Compound	Symmetry	Functional	Result
InIr4O8	F-43m	ML-r²SCAN+rVV10	states at Fermi level with spin-orbit coupling 0.479 per eV per atom
BaAu₂GeIn	R3̄m, #166	ML-r2SCAN meta-GGA	wavelength (dip in reflectance) 482 nm